Surrogate-model predictions

Compound	Functional	Remark	W_sep [J/m^2]
CuPd(110) on Ni2B(112) (CuAl2 structure)	ML-predicted r2SCAN+rVV10	this method has passed no lab check, and failed one on pairs that react	3.85
Li(110) on Ta2Si(112) (CuAl2 structure)	ML-predicted r2SCAN+rVV10	this method has passed no lab check, and failed one on pairs that react	2.12